# Surrogate-model predictions for real and hypothetical materials

CuScTi9O20 (C2/m), absolute temperature 300 K
functional: ML-r2SCAN
phonon thermal conductivity of the isotopically pure crystal: 2.89 W/m-K

Mg2Be4Al4Po6Ge3Os4 (R3m), temperature: 300
functional: ML-r2SCAN
κL (avg., isotopically pure, 300 K, r2SCAN-BTE): 6.1 W/m-K

Ga4S2(BS4)(BS3) (Cmc2_1), temperature: 300
functional: ML-r2SCAN
κL (avg., isotopically pure, 300 K, r2SCAN-BTE): 4.7 W/m-K

AgAlTeS (Cc)
functional: ML-r2SCAN+rVV10
κL (avg., isotopically pure, 300 K, r2SCAN-BTE): 1.02 W/m-K

Be5Al6O14 (Cmcm), temperature: 300
functional: ML-r2SCAN
κL (avg., isotopically pure, 300 K, r2SCAN-BTE): 25.0 W/m-K

Li4Cr4B7AsH8O24 (P2_1/c), absolute temperature 300 K
functional: ML-r2SCAN
phonon thermal conductivity of the isotopically pure crystal: 5.8 W/m-K

Al4GeC4 (Pnnm), at 300 K
functional: ML-r2SCAN
phonon thermal conductivity of the isotopically pure crystal: 18.2 W/m-K

Tl3Al5O12 (Ia-3d), absolute temperature 300 K
functional: ML-r2SCAN
phonon thermal conductivity of the isotopically pure crystal: 3.3 W/m-K